compound & theory & remark & static dielectric constant \\
\hline
non-crystalline TiO₂–Bi₂O₃–ZrO₂ (72.6 mol% TiO₂, 19 mol% Bi₂O₃, 8.3 mol% ZrO₂) & ML-r²SCAN & a learned potential made the glass & 31 \\